Machine-learning estimates, not calculations

CaPtO₃(010)/t-ZrO₂(101) junction / estimated r²SCAN+rVV10 / work of separation 1.44 J/m²
PaAs₂(001)/Ir₂Si(010) junction / estimated r²SCAN+rVV10 / work of separation 2.4 J/m²
interface between CuPd(110) and WO₃(001) (monoclinic tungsten trioxide type) / estimated r²SCAN+rVV10 (remark: this method failed a lab check: a work of adhesion's change between two substrates) / work of separation 0.73 J/m²
ZrSiS(001)/Na(100) junction / estimated r²SCAN+rVV10 / work of separation 0.75 J/m²
Lu₂Sn₂O₇(110)/ThS₂(001) junction / estimated r²SCAN+rVV10 / work of separation 1.07 J/m²
LaMg₃(110)/Ni(110) junction / estimated r²SCAN+rVV10 / work of separation 3.38 J/m²
P-421c Pd4S(100) on Pm-3m PrB6(111) / estimated r²SCAN+rVV10 / work of separation 3.14 J/m²
TaN(101̄1) [P6̄2m]/RbCl(100) junction / estimated r²SCAN+rVV10 (remark: this method failed a lab check: work of separation) / work of separation 0.66 J/m²
Bi₂Te₂Se(0001)/cubic BN(111)B junction / estimated r²SCAN+rVV10 / work of separation 0.68 J/m²
CuAu₃(110)/rhombohedral CuAlO₂(011̄2) junction / estimated r²SCAN+rVV10 (remark: this method failed a lab check: work of separation) / work of separation 1.08 J/m²
PdGa(100)/Li(110) junction / estimated r²SCAN+rVV10 / work of separation 1.97 J/m²
ScGe₂(010)/PtSe₂(0001) junction / estimated r²SCAN+rVV10 / work of separation 1.42 J/m²
P2/c ScTaO4(010) on P4/nmm BaHCl(001) / estimated r²SCAN+rVV10 / work of separation 0.43 J/m²
Bi₄Se₃(0001)/Mo(110) junction / estimated r²SCAN+rVV10 / work of separation 2.23 J/m²
MoGe₂(101)/ZrTe₂(0001) junction / estimated r²SCAN+rVV10 / work of separation 0.86 J/m²
NdHg(110)/KErTe₂(101̄4) junction / estimated r²SCAN+rVV10 (remark: this method failed a lab check: work of separation) / work of separation 1.06 J/m²
R-3c Ni3C(01-12) on Pnnm FeAs2(010) / estimated r²SCAN+rVV10 (remark: this method failed a lab check: work of separation) / work of separation 2.86 J/m²
P4/mmm FeNi(101) on Fm-3m K2S(111) / estimated r²SCAN+rVV10 (remark: this method failed a lab check: work of separation) / work of separation 0.41 J/m²
Ti₃InN(111)/SnSb₂Te₄(0001) junction / estimated r²SCAN+rVV10 (remark: this method failed a lab check: work of separation) / work of separation 1.76 J/m²
interface between Zr(0001) and TiSi-ended Ti₅Si₃(101̄1) (Mn5Si3 type) / estimated r²SCAN+rVV10 (remark: this method has passed no lab check, and failed one on pairs that react) / work of separation 3.52 J/m²
ThSe(100)/rhombohedral GeTe(112̄0) junction / estimated r²SCAN+rVV10 (remark: this method failed a lab check: work of separation) / work of separation 1.22 J/m²
Pm-3m ScRh3(100) on P6/mmm TaB2(10-12) / estimated r²SCAN+rVV10 / work of separation 5.22 J/m²
PrN(100)/TiO₂(100) [P4₂/mnm] junction / estimated r²SCAN+rVV10 / work of separation 0.9 J/m²
C2/c Li3TaO4(001) on I-4 Cu2ZnGeTe4(001) / estimated r²SCAN+rVV10 / work of separation 0.77 J/m²
Pm-3m Fe4N(111) on P4/mmm CoPt(100) / estimated r²SCAN+rVV10 / work of separation 4.86 J/m²
rhombohedral InSe(0001)/Be₂C(111) junction / estimated r²SCAN+rVV10 / work of separation 0.32 J/m²
Ru₇B₃(0001)/RbN₃(100) junction / estimated r²SCAN+rVV10 (remark: this method failed a lab check: work of separation) / work of separation 1.21 J/m²
FePt(101)/ZnF₂(101) junction / estimated r²SCAN+rVV10 (remark: this method failed a lab check: work of separation) / work of separation 1.49 J/m²
PdHg(101)/BaAg₅(0001) junction / estimated r²SCAN+rVV10 / work of separation 2.14 J/m²
Hf₂Te(001)/YH₂(111) junction / estimated r²SCAN+rVV10 / work of separation 1.17 J/m²
CaZrO₃(100)/TiCoSb(110) junction / estimated r²SCAN+rVV10 / work of separation 2.2 J/m²
P-3m1 HfS2(0001) on I41/amd YVO4(100) / estimated r²SCAN+rVV10 / work of separation 0.34 J/m²